Surrogate-model predictions

Pm-3m MgAg (100) on Fm-3m MgSe (100) by ML-estimated r²SCAN+rVV10 (remark: this method failed a lab check: work of separation) → W_sep 0.71 J/m^2
P6_3/mmc ZrNi3 (0001) on I4/mmm MoSi2 (001) by ML-estimated r²SCAN+rVV10 → W_sep 4.22 J/m^2
P6_3/m Nb3S4 (11-20) on Fm-3m LaTe (100) by ML-estimated r²SCAN+rVV10 → W_sep 1.18 J/m^2
R-3c InF3 (10-14) on P2/c ScTaO4 (110) by ML-estimated r²SCAN+rVV10 → W_sep 2.32 J/m^2
Pnma Sr2Sn (101) on C2/c LaNbO4 (110) by ML-estimated r²SCAN+rVV10 → W_sep 1.54 J/m^2
R-3m PdCoO2(0001) on Cmcm LaRh(001) by ML-estimated r²SCAN+rVV10 → W_sep 4.14 J/m^2
Pm-3m ZrRu (100) on I4/m Ti5Se4 (100) by ML-estimated r²SCAN+rVV10 → W_sep 2.23 J/m^2
P-62m Pd2Ge (10-10) on Fm-3m NaI (110) by ML-estimated r²SCAN+rVV10 (remark: this method failed a lab check: work of separation) → W_sep 0.77 J/m^2
P4132 Nb3Al2C(110) on Fm-3m SrF2(110) by ML-estimated r²SCAN+rVV10 (remark: this method failed a lab check: work of separation) → W_sep 0.9 J/m^2
P6/mmm ZrB2 (11-20) on P2_12_12 Pd7Se4 (010) by ML-estimated r²SCAN+rVV10 → W_sep 3.94 J/m^2
Ta (110)/NbC (110) (rock salt type) interface by ML-estimated r²SCAN+rVV10 (remark: this method has passed no lab check, and failed one on pairs that react) → W_sep 5.17 J/m^2
Fm-3m TiN (100) on P2_1 Te2O5 (100) by ML-estimated r²SCAN+rVV10 (remark: this method failed a lab check: work of separation) → W_sep 2.66 J/m^2
Pm-3m TbZn (111) on Fm-3m ScSb (100) by ML-estimated r²SCAN+rVV10 → W_sep 1.77 J/m^2
Hf (0001)/TiN (110) (rock salt type) interface by ML-estimated r²SCAN+rVV10 (remark: this method has passed no lab check, and failed one on pairs that react) → W_sep 4.07 J/m^2
Fm-3m Cu (100) on P6_3/mmc Co (0001) by ML-estimated r²SCAN+rVV10 → W_sep 3.54 J/m^2
Al (001)/AlPO4 (10−12) (berlinite type) interface by ML-estimated r²SCAN+rVV10 (remark: this method failed a lab check: a work of adhesion's change between two substrates) → W_sep 0.71 J/m^2
Sc (0001)/Mo2N (001) (anti-anatase type) interface by ML-estimated r²SCAN+rVV10 (remark: this method has passed no lab check, and failed one on pairs that react) → W_sep 3.82 J/m^2
Pnma PtGe(001) on C2/m Ti8Se3(001) by ML-estimated r²SCAN+rVV10 → W_sep 2.73 J/m^2
Pm-3m TiRu(100) on Fm-3m TaN(100) by ML-estimated r²SCAN+rVV10 → W_sep 4.88 J/m^2
P63/mmc PtSb(10-10) on I4/mmm MoSi2(101) by ML-estimated r²SCAN+rVV10 → W_sep 2.14 J/m^2
F-43m ZnS (111)A on P-3m1 Pd3P2S8 (0001) by ML-estimated r²SCAN+rVV10 → W_sep 0.35 J/m^2
P4/mmm CuAu (001) on Fm-3m AcH2 (111) by ML-estimated r²SCAN+rVV10 → W_sep 2.15 J/m^2
I41/amd HfSiO4(101) on P42/mnm GeO2(100) by ML-estimated r²SCAN+rVV10 → W_sep 0.56 J/m^2
Fm-3m Al(100) on I4/mcm Ta5Si3(110) by ML-estimated r²SCAN+rVV10 → W_sep 3.68 J/m^2
CuZn(110) on Al-ended Ta2AlC(0001) (211 MAX structure) by ML-estimated r²SCAN+rVV10 (remark: this method has passed no lab check, and failed one on pairs that react) → W_sep 2.82 J/m^2
P6_3/mmc Zr (10-10) on P-31c Ti3O (10-10) by ML-estimated r²SCAN+rVV10 → W_sep 3.87 J/m^2
Ce(111) on Ta-ended Ta2N(10−11) (ε-Fe2N structure) by ML-estimated r²SCAN+rVV10 (remark: this method has passed no lab check, and failed one on pairs that react) → W_sep 3.76 J/m^2
Fm-3m Ca (100) on P6_3/mmc PtSb (10-10) by ML-estimated r²SCAN+rVV10 → W_sep 1.99 J/m^2
P6_3/mmc InGaO3 (0001) on R-3m NaTmS2 (0001) by ML-estimated r²SCAN+rVV10 → W_sep 0.74 J/m^2
P63mc MgTe(10-10) on Pbcn AlTaO4(001) by ML-estimated r²SCAN+rVV10 → W_sep 0.57 J/m^2
Li (110)/RhSi (110) (FeSi type) interface by ML-estimated r²SCAN+rVV10 (remark: this method has passed no lab check, and failed one on pairs that react) → W_sep 2.43 J/m^2
I4/mmm OsAl2(001) on F-43m CdTe(100) by ML-estimated r²SCAN+rVV10 → W_sep 1.11 J/m^2